Rough figures, taken from calculations and perturbed at random.

When a MoO3/HfNBr van der Waals heterostructure (remark: unreliable, as it has next to no gap; this method failed a lab check: barrier for holes) is treated with approximate r²SCAN+rVV10 with HSE06 band edges, the hole barrier from the lower sheet into the upper is 2.0 eV.
We consider C on O's site next to F on O's site in α-Al2O3 (R-3c) (remark: C_O–F_O(+7) has rearranged away from the named sites; C_O–F_O(+7) may not be converged; C_O–F_O(+5) may not be converged; the host may rearrange around C_O–F_O(+5)), for which the approximate hybrid DFT (HSE06) transition level below conduction band (+7/+5) is 7.20 eV.
For the partition energy (inside In0.25Ga0.75As less inside GaAs) of the In0.25Ga0.75As/GaAs(001) heterojunction with an interfacial F interstitial (1.56×10¹⁴ cm⁻²), approximate DFT (r2SCAN) yields -0.2 eV.
According to approximate DFT (r2SCAN), the free energy of segregation to grain boundaries for a solid solution of gold in platinum at a temperature of 500 K equals -0.06 eV.
Note that the approximate DFT (r2SCAN) partition energy (inside In0.5Ga0.5As less inside InP) for the In0.5Ga0.5As/InP(001) heterojunction with an interfacial H interstitial (1.43×10¹⁴ cm⁻²) is about 0.07 eV.
The approximate DFT (r2SCAN) result for the segregation energy at the deepest site of a solid solution of iridium in palladium at a temperature of 400 K is -0.33 eV.
Density functional theory with approximate r²SCAN with HSE06 band edges puts the electron barrier for MoSi2 on Si(111), with segregated As (remark: this method failed its lab check) at about 0.34 eV.
Question: For Tm on β-Ga2O3(-201) (remark: this method failed its lab check; 4f levels left out), what is the hole barrier in approximate r²SCAN with HSE06 band edges? Answer: 4.30 eV.
The approximate hybrid DFT (HSE06) number for the segregation energy (from the interior of InP) of Se substituting for As or P at the In0.5Ga0.5As/InP(001) interface (1.43×10¹⁴ cm⁻²) is about -0.03 eV.
With exchange and correlation described by approximate r²SCAN+rVV10 with HSE06 band edges, the valence offset (film less substrate) for GaSe(0001) (P6_3/mmc) on top of rhombohedral Sb2Te3(0001) is about -0.30 eV.
